two-layer TaSe2 (bulk space group 160) by ML-r2SCAN+rVV10 (remark: this method failed a lab check) -> work of adhesion (Wad) 0.359 J/m2
bilayer of MgHBr by ML-r2SCAN+rVV10 (remark: this method failed a lab check) -> work of adhesion (Wad) 0.219 J/m2
bilayer of Al2Ge4O11 by ML-r2SCAN+rVV10 (remark: this method failed a lab check) -> work of adhesion (Wad) 0.335 J/m2
bilayer BaSb2F12 by ML-r2SCAN+rVV10 (remark: this method failed a lab check) -> work of adhesion (Wad) 0.284 J/m2
bilayer ThLaTe6 by ML-r2SCAN+rVV10 (remark: this method failed a lab check) -> work of adhesion (Wad) 0.364 J/m2
bilayer SnBi2S4 by ML-r2SCAN+rVV10 (remark: this method failed a lab check) -> work of adhesion (Wad) 0.280 J/m2
bilayer of AgAlTa2Se6 by ML-r2SCAN+rVV10 (remark: this method failed a lab check) -> work of adhesion (Wad) 0.327 J/m2
bilayer SbI3 by ML-r2SCAN+rVV10 (remark: this method failed a lab check) -> work of adhesion (Wad) 0.192 J/m2